Estimates, from a fitted model

For each compound: ML-estimated melting point [kelvin]; ML-estimated average atomic volume [Å^3]; ML-estimated highest phonon frequency [cm⁻¹]; ML-estimated hardness [GPa]
N2O3Pr4 2000, 16.80, 543, 8.8
Cl6Cs3Ho 1100, 37.5, 259, 0.58
GeH2O3 700, 9.24, 2501, 4.00
AgRb2Te4V 890, 36.0, 284, 1.01
ScSe3Y 1700, 24.3, 260, 2.65
LiMnN7PbSr3 1300, 14.86, 1009, 4.96
Sb1.728Ge0.072Bi0.24S2.96 840, 24.4, 342, 1.00
MgPt 2000, 15.41, 247, 3.36
BiNaP2Se6 850, 25.9, 450, 1.36
Fe4Si2Tb 1700, 14.04, 397, 8.3
rubidium manganese trichloride (RbMnCl3) 890, 26.5, 264, 0.58
BiBr6CaTl 720, 34.9, 188, 0.52
Ag7Cs2S6Tb 1200, 24.0, 319, 1.09
ClISr 980, 32.1, 187, 0.58
AgS2Ta14 2300, 17.41, 351, 7.5
Cl6Rb3Tb 1100, 34.9, 264, 0.488
antimony pentabromide (SbBr5) 320, 36.6, 270, 0.55
Li2MnI6 660, 33.4, 236, 0.76
CsH5C5SN4 460, 13.35, 3382, 1.08
Gd2O5Rb2Zn 1700, 16.87, 577, 4.31
Cd0.57Pb0.43F2 1100, 14.90, 344, 1.43
As3Ru2 1500, 16.22, 328, 8.9
Nb2.9Ta0.1Te (space group Pm-3n, No. 223) 2100, 18.17, 270, 6.6
Ga2NiSe4 1200, 22.4, 309, 2.76
ICl0.9Br0.1 320, 35.5, 302, 0.64
K3PrAs2Se8 (space group P21/c) 890, 30.5, 317, 1.12
EuGeSe4Zn 1200, 26.3, 277, 2.21
Ge5Ho2Ni3 1400, 16.33, 270, 4.41
Zn10.03Co2.54Ir0.3 1000, 13.81, 278, 3.78
NbV2 2100, 15.34, 344, 4.52
Cs1.3Rb0.7 320, 104.5, 134, 0.188
AsErF7Li 710, 13.51, 692, 2.41